Estimates for ideal, clean interfaces

According to surrogate r2SCAN+rVV10, Fm-3m Al (110) grown on P4/mmm CoPt (001) has a work of interfacial separation of 4.97 J/m². At the surrogate r2SCAN+rVV10 level, R-3c InF3 (01-12) grown on P63mc GaN (10-10) shows a work of interfacial separation of 1.27 J/m². According to surrogate r2SCAN+rVV10, P63/mmc MoTe2 (0001) grown on P4/nmm LiOH (001) has a work of interfacial separation of 0.17 J/m². At the surrogate r2SCAN+rVV10 level, Al-ended Ti2AlC (0001) with a CuZn (110) overlayer (remark: this method has passed no lab check, and failed one on pairs that react) shows a work of separation (WoS) of 2.7 J/m².